Surrogate-model predictions for real and hypothetical materials (not simulated directly):

We ran ML-DFT-r2SCAN on Y3Sn5As3Pt23Rh15 (P4/mmm) and found that its reflectance (λ = 650 nm) is 61.2 %.
We ran ML-DFT-r2SCAN on Sr2Sc4Ge3Si (P-4m2) and found that its reflectance (λ = 650 nm) is 44.1 %.
When AlZr<sub>2</sub>Si<sub>2</sub> (I4/mmm, no. 139) is calculated with ML-DFT-r2SCAN, the reflectance (λ = 650 nm) is 51.0 %.
When W4SiGe (P4/mcc) is calculated with ML-DFT-r2SCAN, the reflectance (λ = 650 nm) is 53.8 %.
When InSc<sub>4</sub>TeS<sub>2</sub> (P2/m, no. 10) is calculated with ML-DFT-r2SCAN, the reflectance (λ = 650 nm) is 48.6 %.
When Y3Mg3RhZn2 (P-62m) is calculated with ML-DFT-r2SCAN, the reflectance (λ = 650 nm) is 61.2 %.
When BaPmSb2 (Cmcm) is calculated with ML-r2SCAN+rVV10, the reflectance (λ = 650 nm) is 35.6 %.
We ran ML-DFT-r2SCAN on Sr<sub>2</sub>PdGa<sub>3</sub> (Pca2<sub>1</sub>, no. 29) and found that its reflectance (λ = 650 nm) is 56.3 %.
When CZn (Pm-3m, no. 221) is calculated with ML-DFT-r2SCAN, the reflectance (λ = 650 nm) is 47.4 %.
When CaYIr<sub>2</sub>Be (Imm2, no. 44) is calculated with ML-DFT-r2SCAN, the reflectance (λ = 650 nm) is 50.1 %.
We ran ML-DFT-r2SCAN on LaYSc15GaPt7 (Amm2) and found that its reflectance (λ = 650 nm) is 55.1 %.
We ran ML-DFT-r2SCAN on YPtCuZn (F-43m) and found that its reflectance (λ = 650 nm) is 75.8 %.
When Cu7S4 (P1) is calculated with ML-DFT-r2SCAN, the reflectance (λ = 650 nm) is 24.8 %.
When Li<sub>3</sub>Rh<sub>4</sub>Ge (I4/mmm, no. 139) is calculated with ML-DFT-r2SCAN, the reflectance (λ = 650 nm) is 60.0 %.
When ErZn<sub>9</sub>Ga<sub>2</sub> (I4<sub>1</sub>/amd, no. 141) is calculated with ML-DFT-r2SCAN, the reflectance (λ = 650 nm) is 68.9 %.
When La<sub>6</sub>As<sub>2</sub>PS<sub>3</sub> (C2/m, no. 12) is calculated with ML-r2SCAN+rVV10, the reflectance (λ = 650 nm) is 14.8 %.
When Ca<sub>4</sub>PtAg (P4/mmm, no. 123) is calculated with ML-DFT-r2SCAN, the reflectance (λ = 650 nm) is 71.8 %.
We ran ML-DFT-r2SCAN on YPd<sub>14</sub>Mn (P4/mmm, no. 123) and found that its reflectance (λ = 650 nm) is 63.8 %.
We ran ML-DFT-r2SCAN on Ac<sub>2</sub>AgIn (Fm-3m, no. 225) and found that its reflectance (λ = 650 nm) is 54.7 %.
We ran ML-DFT-r2SCAN on Al<sub>2</sub>AuZn<sub>2</sub> (C2/m, no. 12) and found that its reflectance (λ = 650 nm) is 68.8 %.
When Nb<sub>2</sub>Ni<sub>4</sub>Zn<sub>3</sub> (P-3m1, no. 164) is calculated with ML-DFT-r2SCAN, the reflectance (λ = 650 nm) is 52.2 %.
We ran ML-DFT-r2SCAN on Zr<sub>3</sub>Sn<sub>6</sub>Mo<sub>11</sub>W<sub>4</sub>N<sub>12</sub> (P3m1, no. 156) and found that its reflectance (λ = 650 nm) is 55.0 %.
When In4PGe3 (Pmm2) is calculated with ML-DFT-r2SCAN, the reflectance (λ = 650 nm) is 50.5 %.
We ran ML-DFT-r2SCAN on Cr<sub>4</sub>SiAsS<sub>2</sub> (P-62m, no. 189) and found that its reflectance (λ = 650 nm) is 44.2 %.
When TaRh<sub>6</sub>Zn<sub>5</sub> (Cmmm, no. 65) is calculated with ML-DFT-r2SCAN, the reflectance (λ = 650 nm) is 50.6 %.
When La<sub>2</sub>IrAl<sub>3</sub> (R-3m, no. 166) is calculated with ML-DFT-r2SCAN, the reflectance (λ = 650 nm) is 61.3 %.
We ran ML-DFT-r2SCAN on SrAg3Ge2 (C2/m) and found that its reflectance (λ = 650 nm) is 53.6 %.
When the rubidium molybdenum selenide RbMo₆Se₇ (R-3) is calculated with ML-DFT-r2SCAN, the reflectance (λ = 650 nm) is 37.3 %.
We ran ML-r2SCAN+rVV10 on LaTeS (Immm, no. 71) and found that its reflectance (λ = 650 nm) is 45.0 %.
When Ca8Ir6N5O5 (P-3) is calculated with ML-DFT-r2SCAN, the reflectance (λ = 650 nm) is 45.9 %.
We ran ML-DFT-r2SCAN on In5Al3Ge2 (Cmcm) and found that its reflectance (λ = 650 nm) is 83.3 %.
When Ca2Bi3 (Fmm2) is calculated with ML-r2SCAN+rVV10, the reflectance (λ = 650 nm) is 58.4 %.